Surrogate-model predictions

We ran ML-HSE on the F–C complex (F_S–C_i) in tungstenite (tungsten(IV) sulfide) (P63/mmc) (remark: shallow levels aren't counted) and found that its transition level above valence band (+1/0) is 0.97 eV.
When the C–Zn complex (C_O–Zn_Zr) in ordered Hf0.5Zr0.5O2 (Pc) (long-range-ordered alloy) is calculated with estimated HSE, the binding energy (positive if they attract) (C_O(+6) + Zn_Zr(-2) → C_O–Zn_Zr(+4)) is 3.94 eV.
When the Ru–C complex (Ru_C–C_i) in 4H-carborundum is calculated with ML-HSE, the binding energy (positive if they attract) (between neutral defects) is 3.23 eV.
We ran ML-predicted HSE on the La–Na complex (La_Mg–Na_Mg) in MgO (magnesium monoxide) (remark: shallow levels aren't counted) and found that its transition level above valence band (+1/0) is 0.02 eV.